Estimated by a model fitted to DFT

crystal & theory & remark & result \\
\hline
Pm (0001) (P6$_3$/mmc) grown on B$_6$As (0001) (R$\bar{3}$m) & surrogate r²SCAN+rVV10 & this method failed a lab check: work of separation & work of separation per unit area 3.4 J m-2 \\
R-3m PdCoO2(0001) on R-3m YOF(0001) & surrogate r²SCAN+rVV10 & this method failed a lab check: work of separation & work of separation per unit area 0.91 J m-2 \\
ZrC (100) (Fm$\bar{3}$m) grown on Ti$_3$AlC (100) (Pm$\bar{3}$m) & surrogate r²SCAN+rVV10 & - & work of separation per unit area 2.78 J m-2 \\
interface between Zr (0001) and V-terminated V$_3$Si (111) & surrogate r²SCAN+rVV10 & this method has passed no lab check, and failed one on pairs that react & interface separation energy 4.1 J m-2 \\
NiSb$_2$ (010) (Pnnm) grown on La$_2$BiO$_2$ (101) (I4/mmm) & surrogate r²SCAN+rVV10 & - & work of separation per unit area 0.95 J m-2 \\
FePd (101) (P4/mmm) grown on Na$_2$Se (110) (Fm$\bar{3}$m) & surrogate r²SCAN+rVV10 & this method failed a lab check: work of separation & work of separation per unit area 1.03 J m-2 \\
Ni$_3$Sn$_4$ (20$\bar{1}$) (C2/m) grown on Th (100) (Fm$\bar{3}$m) & surrogate r²SCAN+rVV10 & - & work of separation per unit area 2.76 J m-2 \\
Pnnm In4Se3(010) on I-42d CdSnAs2(100) & surrogate r²SCAN+rVV10 & - & work of separation per unit area 0.24 J m-2 \\
LaGaO$_3$ (110) (Pnma) grown on InPS$_4$ (100) (I$\bar{4}$) & surrogate r²SCAN+rVV10 & - & work of separation per unit area 1.08 J m-2 \\
CaMoO$_4$ (001) (I4$_1$/a) grown on Ca$_3$Ti$_2$O$_7$ (100) (Cmc2$_1$) & surrogate r²SCAN+rVV10 & - & work of separation per unit area 1.25 J m-2 \\
NbP (001) (I4$_1$md) grown on Si (100) (Fd$\bar{3}$m) & surrogate r²SCAN+rVV10 & this method failed a lab check: work of separation & work of separation per unit area 3.01 J m-2 \\
Pm-3m TbMg(110) on Pnma SnS(100) & surrogate r²SCAN+rVV10 & this method failed a lab check: work of separation & work of separation per unit area 1.57 J m-2 \\
P-3m1 ZrS2(0001) on Pmn21 Cu2CdSiS4(010) & surrogate r²SCAN+rVV10 & - & work of separation per unit area 0.33 J m-2 \\
Pt$_3$Ge$_2$ (100) (Pnma) grown on CdF$_2$ (111) (Fm$\bar{3}$m) & surrogate r²SCAN+rVV10 & this method failed a lab check: work of separation & work of separation per unit area 0.69 J m-2 \\
I4/mmm ZrAl3(001) on I-42d MgGeP2(110) & surrogate r²SCAN+rVV10 & this method failed a lab check: work of separation & work of separation per unit area 1.63 J m-2 \\
Ir (111) (Fm$\bar{3}$m) grown on Mo$_5$Ge$_3$ (110) (I4/mcm) & surrogate r²SCAN+rVV10 & - & work of separation per unit area 4.66 J m-2 \\
Fm-3m PbS(110) on F-43m SiC(110) & surrogate r²SCAN+rVV10 & - & work of separation per unit area 1.84 J m-2 \\
R-3m Ti8C5(01-12) on P4/nmm PbBrF(001) & surrogate r²SCAN+rVV10 & this method failed a lab check: work of separation & work of separation per unit area 0.79 J m-2 \\
Cu (110) (Fm$\bar{3}$m) grown on SrWO$_4$ (112) (I4$_1$/a) & surrogate r²SCAN+rVV10 & this method failed a lab check: work of separation & work of separation per unit area 0.83 J m-2 \\
Fm-3m La(111) on Pm-3m HfRu(100) & surrogate r²SCAN+rVV10 & - & work of separation per unit area 4.43 J m-2 \\
Ia-3 Lu2O3(100) on I4/mmm OsAl2(001) & surrogate r²SCAN+rVV10 & - & work of separation per unit area 1.51 J m-2 \\
Nb (111) (Im$\bar{3}$m) grown on TiO (20$\bar{1}$) (C2/m) & surrogate r²SCAN+rVV10 & - & work of separation per unit area 2.62 J m-2 \\
GaS (0001) (P6$_3$/mmc) grown on MoSe$_2$ (0001) (P6$_3$/mmc) & surrogate r²SCAN+rVV10 & - & work of separation per unit area 0.26 J m-2 \\
interface between Al (001) and Mg-terminated MgB$_2$ (0001) & surrogate r²SCAN+rVV10 & this method has passed no lab check, and failed one on pairs that react & interface separation energy 2.02 J m-2 \\